1. Fe8Hg2MoTi8 (Cm, No. 8): ML-r2SCAN plasma energy ħω_p 2.56 eV
2. Ca2Ge2Ru8Ti7 (Aea2, No. 41): ML-r2SCAN plasma energy ħω_p 2.50 eV
3. AuAsS (P21/c): ML-r2SCAN+rVV10 plasma energy ħω_p 1.50 eV
4. AgPt8Rh2 (C2/m, No. 12): ML-r2SCAN plasma energy ħω_p 4.25 eV
5. B4UV (Pbam, No. 55): ML-r2SCAN plasma energy ħω_p 1.95 eV
6. Co10La2Pd7 (C2/m, No. 12): ML-r2SCAN plasma energy ħω_p 3.25 eV
7. Ca2Rh4Sb3Y2Zn9 (P-4m2, No. 115): ML-r2SCAN plasma energy ħω_p 3.35 eV
8. S2Se3Y6Zn (C2/m, No. 12): ML-r2SCAN plasma energy ħω_p 3.28 eV